Estimated by a model fitted to DFT

According to ML-estimated r²SCAN, B_i migration in yttrium sesquioxide (Ia-3) (bixbyite, q = +3) has a migration barrier of 2.04 eV.
At the estimated r²SCAN level, O-vacancy-assisted migration of O-site I in gallium sesquioxide (C2/m) (β-phase, q = -1) shows a migration barrier of 4.07 eV.